Approximate values: calculated results with some random noise added.

We consider β-Al1.5In0.25Ga0.25O3/β-Al1.25In0.25Ga0.5O3, strained to β-Ga2O3 (010), for which the approximate dielectric-dependent hybrid+SOC electron barrier from the first layer into the second is -0.2 eV.
In the approximate r2SCAN+rVV10 with HSE06 band edges description of P63/mmc InGaO3(10-10) on P63/mmc YSF(0001), the valence offset (film less substrate) is about -1.4 eV.
The unrelaxed work of separation obtained with approximate DFT (r2SCAN) for largely disordered Ca3Ir on amorphous ZrO2 with 7 O/nm² between them (remark: a learned potential made the glass) is 3.4 J/m².
Our approximate DFT (r2SCAN) estimate of the unrelaxed work of separation for a crystalline Ta3Mo gate electrode on a-HfO2, interfacial oxygen 4.5 nm⁻² (remark: a learned potential made the glass) is 3.4 J/m².
For reference, the approximate hybrid DFT (HSE06) binding energy (positive if they attract) (between neutral defects) for a complex of Ga on the Si site and As on the Si site in α-quartz silicon dioxide (P3_221, #154) is 4.4 eV.
Using approximate hybrid DFT (HSE06), we find that the segregation energy (from the interior of Ge) for tellurium replacing germanium or silicon at the interface between the Ge layer and the Si0.25Ge0.75(001) substrate (1.59 x 10^14 cm^-2) (remark: the alloy is an ordered stand-in) is about -0.1 eV.
Using approximate PBE0, we find that the transition level above valence band (+1/0) for C on O's site next to Zr on Al's site in alpha-Al2O3 (R-3c) is 2.99 eV.
System: a complex of the Si vacancy and Mg on the Si site in 4H-carborundum (remark: Mg_Si–v_Si(+2) can rearrange into a lower defect; Mg_Si–v_Si can rearrange into a lower defect; at or just beyond a band edge in HSE06); functional: approximate hybrid DFT (HSE06); transition level below conduction band (+2/+1): about 3.22 eV.
This section concerns interstitial Pd (Pd_i) diffusion in zinc(II) oxide (ZnO) (net charge 0), whose migration barrier (in all three dimensions) in approximate DFT (r2SCAN) is about 0.78 eV.
If you need the transition level below conduction band (-1/-3) for a complex of Li in an interstitial position and Ba on the Hf site in m-hafnium dioxide (remark: at or just beyond a band edge in HSE06), approximate PBE0 gives about 0.6 eV.
The approximate LDA (Quantum ESPRESSO, on a learned potential's structure, mesh ang: 48) prediction for the segregation energy per defect of a Σ3(112) grain boundary in Cu with C at interstitial site 1 is about 0.1 eV.
For interstitial In (In_i) diffusion in zircon-type ZrSiO4 (I4_1/amd, #141, triply positive), the approximate DFT (r2SCAN) upper bound on the migration barrier (in all three dimensions) is about 1.49 eV.
